Values estimated by a neural network for possibly hypothetical materials (not first-principles results)

Crystal & Space group & Case & Theory & Remark & Result \\
\hline
Al6Sr13Ge8O(100) slab & C2/m & - & ML-r²SCAN & - & surface energy 0.64 J/m² \\
Zn3Ti2 & P4/nmm & - & ML-r²SCAN & - & predicted band gap 0.00 eV \\
(NF3)2·HF & C2 & - & ML-HSE & - & electronic permittivity 1.86 \\
WCo on a-SiO2 & - & - & ML-r²SCAN & a learned potential made the glass & unrelaxed work of separation 1.41 J/m² \\
WCrCa2O8 & I-4 & neutral vacant O site (Vac_O), O-rich & ML-r²SCAN & - & formation energy 3.38 eV \\
In0.8125Ga0.1875P–In0.625Ga0.375As0.8125P0.1875 heterointerface, coherently strained to (001)-oriented GaAs0.875Sb0.125 & - & - & ML-HSE06+SOC & this method failed a lab check & hole barrier from the first layer into the second -0.47 eV \\
Mg5Si2N6 & C2/m & antisite Si on the N sublattice (Si_N) & ML-r2SCAN with HSE06 band edges & further charges may be stable & transition level above valence band (+1/0) 1.34 eV \\
Y5In3 & I4/mcm & (112) surface & ML-GGA-PBEsol & - & work function 3.20 eV \\